Estimated by a model fitted to DFT

formula & functional & remark & work of separation [J/m²] \\
\hline
F-43m GaP(111)B on Pnma GeSe(100) & estimated r2SCAN+rVV10 & - & 0.7 \\
Fm-3m PaAs(100) on R-3m Ca2AsI(10-14) & estimated r2SCAN+rVV10 & this method failed a lab check: work of separation & 0.59 \\
P63/mmc ZrNi3(10-11) on Fm-3m LaBi(100) & estimated r2SCAN+rVV10 & - & 2.31 \\
Co$_2$MnGa(110)/Fe(100) & estimated r2SCAN+rVV10 & - & 4.64 \\
DyH$_2$(110)/CdTe(110) & estimated r2SCAN+rVV10 & this method failed a lab check: work of separation & 1.06 \\
PtSe$_2$(0001)/IrO$_2$(100) & estimated r2SCAN+rVV10 & - & 0.67 \\
Pd(001) bonded to fluorite-type ThO$_2$(110) & estimated r2SCAN+rVV10 & this method failed a lab check: a work of adhesion's change between two substrates & 1.47 \\
CuAl$_2$(101)/CuRhO$_2$(10$\bar{1}$1) & estimated r2SCAN+rVV10 & this method failed a lab check: work of separation & 3.06 \\
LaNbO$_4$(22$\bar{1}$)/Li$_2$Te(111) & estimated r2SCAN+rVV10 & - & 0.82 \\
TaB$_2$(10$\bar{1}$1)/TaN(10$\bar{1}$0) [P$\bar{6}$m2] & estimated r2SCAN+rVV10 & - & 2.29 \\
ZrW$_2$(111)/rhombohedral InSe(0001) & estimated r2SCAN+rVV10 & this method failed a lab check: work of separation & 2.25 \\
CoO(100)/PbZrO$_3$(001) & estimated r2SCAN+rVV10 & - & 2.15 \\